Read every value below as a machine-learned estimate of what the stated method would give, not as a calculation or measurement. Some random noise has been added.

Result for Hf2Si on SiGe(001) with a single Co interstitial at the interface (remark: an idealized interface), ML-predicted r2SCAN level, segregation energy (minimum dopant energy over interface sites minus its energy within the semiconductor): -2.7 eV.
According to ML-predicted r2SCAN+rVV10, the impurity-modified work of separation for an overlayer of Pt(111) on monoclinic tungsten trioxide-type WO3(010) with 10.8 Cr atoms per square nanometre at the buried interface (remark: this method failed a lab check: a work of adhesion's change between two substrates) equals 1.87 J/m².
For a system consisting of one Ti atom in an interstitial position located at the Ge(001)/Hf2Si (CuAl2 type) boundary (remark: an idealized interface), the ML-predicted r2SCAN minimum segregation energy (interface minus semiconductor interior, at the most favourable site) is -2.79 eV.
Our ML-predicted r2SCAN+rVV10 estimate of the relaxed work of adhesion for the Ir(111)/RuB2(110) (ruthenium diboride structure) stack with F at an areal density of 3.0 nm^-2 between the layers (remark: this method has passed no lab check, and failed one on pairs that react) is 1.8 J/m2.
For the pairwise binding energy for Sn at a site normally held by Si immediately neighbouring the Ga-on-Si substitution in SiGe, ordered as zinc blende (the real alloy is random) (remark: all defects neutral), the ML-predicted HSE06 value is about 0.3 eV.
In the case of a single S interstitial located at the SiGe(110)/Hf5Ga3 boundary (remark: an idealized interface), the dopant segregation energy (best interface site relative to the semiconductor interior, negative if the interface is preferred) from ML-predicted r2SCAN is -2.43 eV.
The ML-predicted r2SCAN functional places the interface segregation energy (lowest-energy interface site minus semiconductor bulk site) for a single Zn atom replacing Si at the junction of Y2Au (relaxed from COD 2018284) and Si(001) (remark: an idealized interface) at -2.2 eV.
Applied to the Hf_i defect at the buried interface of LaGe (relaxed from COD 7222537)-covered Ge(110) (remark: an idealized interface), ML-predicted r2SCAN gives the solute segregation energy (energy with the dopant at its preferred interface site less that with it in the semiconductor) as -3.21 eV.
Density functional theory with ML-predicted r2SCAN+rVV10 puts the relaxed adhesion energy (work per area to split the interface, minimized over which surface keeps the impurity) for the Cu(001)/Mo2C(111) (ζ-Fe2N structure) interface after the addition of H at a coverage of 0.25 ML (remark: this method has passed no lab check, and failed one on pairs that react) at 2.6 J/m².
The ML-predicted r2SCAN+rVV10 result for the film-substrate work of separation (including relaxation, with the impurity remaining on the surface where it is more stable) of the Ag(111)/Ca-ended orthorhombic perovskite-type CaTiO3(010) interface with C at a coverage of 0.20 ML (remark: this method failed a lab check: a work of adhesion's change between two substrates) is about 0.78 J/m2.
ML-predicted HSE06 puts the neutral binding energy (referenced to the two isolated neutral defects, positive if pairing is favoured) for C at a site normally held by Sb adjacent to an interstitial Cl atom in zinc-blende GaSb at 1.0 eV.
Checked the ML-predicted r2SCAN work of separation (relaxed, with the impurity staying on whichever surface gives the lower energy) for a film of Al(111) on Al-ended AlB2(0001) (aluminium diboride structure) with Cl impurities at 1.3e15 cm⁻² at the interface (remark: not checked against measurements) and got 0.06 J/m².
For one Ru atom in place of a host Si atom as a nearest neighbour of the Ni_i defect in Si (remark: all defects neutral), the pairwise binding energy expected from ML-predicted HSE06 is 1.49 eV.
